Formula  Space group  System  Method  Remark  Result
LuTa–amorphous ZrO₂ interface  -  -  ML-DFT (r2SCAN)  a learned potential made the glass; this method failed a lab check  EWF 3.58 eV
Ba3Fe2O8  C2/m  -  ML-r²SCAN+U  -  estimated bandgap 0.33 eV
Cs4TeS  P4/mmm  interstitial S  ML-hybrid DFT (HSE06)  further charges may be stable  (0/+) CTL above the VBM 0.25 eV
Si6H8Ga2O3  P-1  -  ML-hybrid DFT (HSE06)  -  estimated bandgap 3.26 eV
β-AlIn₀.₂₅Ga₀.₇₅O₃/β-Al₁.₂₅In₀.₅Ga₀.₂₅O₃ interface on β-Al₀.₂₅Ga₁.₇₅O₃(001)  -  -  an ML model of a dielectric-dependent hybrid+SOC  this method failed a lab check  valence band discontinuity ΔEv (positive if higher in β-AlIn₀.₂₅Ga₀.₇₅O₃) -0.06 eV
BaCaSc4O8  P21  -  ML-r²SCANh  -  static k value 22.0
Ca₃Pt₂Au  No. 65  -  ML-DFT (r2SCAN)  -  Drude plasma energy ħΩ_p 5.17 eV
KLaSnS₄  No. 4  -  ML-r²SCAN and r²SCAN+rVV10  -  electronic part of the relative permittivity (εel) 4.65
amorphous zirconium bismuth hafnium oxide (Zr₀.₆₄Bi₀.₂₄Hf₀.₁₂O₁.₈₈)  -  -  ML-r²SCAN+rVV10  a learned potential made the glass  Young's modulus E 110 GPa
SrFe₂S₄  No. 97  -  ML-hybrid DFT (HSE06)  -  estimated bandgap 2.38 eV
bilayer AgNH3I  -  -  ML-r²SCAN+rVV10  this method failed a lab check  work of adhesion 0.303 J m⁻²
AlIr–amorphous HfO₂ interface, interfacial oxygen 2 nm⁻²  -  -  ML-DFT (r2SCAN)  a learned potential made the glass; this method failed a lab check  EWF 4.33 eV
crystalline TiW–amorphous ZrO₂ interface  -  -  ML-DFT (r2SCAN)  a learned potential made the glass; this method failed a lab check  EWF 3.72 eV
Ta₅Si₃ on a F-terminated diamond (110) substrate  -  -  ML-r²SCAN with HSE06 band edges  this method failed a lab check  ΦBn 1.02 eV
LiPa2Ru4Sn  P4/mmm  -  ML-DFT (r2SCAN)  -  Drude plasma energy ħΩ_p 3.35 eV
Cu(Tl) alloy at 700 K  -  -  ML-DFT (r2SCAN)  -  grain boundary segregation free energy -0.73 eV
BaCu₄Ga₂  No. 136  -  ML-DFT (r2SCAN)  -  Drude plasma energy ħΩ_p 4.36 eV
Na₂BeMnO₄  No. 7  -  ML-DFT (r2SCAN)  -  electronic part of the relative permittivity (εel) 3.64
Ti₃Fe₄PbO₁₂  No. 221  -  ML-r²SCAN+U  -  electronic part of the relative permittivity (εel) 7.09
CsIn₄As₃Se₂  No. 115  -  ML-r²SCAN and r²SCAN+rVV10  -  static k value 13.2
Rh₃Zn₂Ga(001) slab  No. 65  -  ML-DFT (r2SCAN)  -  work function 4.47 eV
OsZnSn(111) slab  No. 64  -  ML-r²SCAN+rVV10  -  work function 4.49 eV
VTe₂/ML TiS₃ junction  -  -  ML-r²SCAN+rVV10  -  unrelaxed W_sep 0.31 J m⁻²
SrSc2S4  Pnma  interstitial H  ML-r²SCAN with HSE06 band edges  further charges may be stable  (0/+) CTL above the VBM 2.04 eV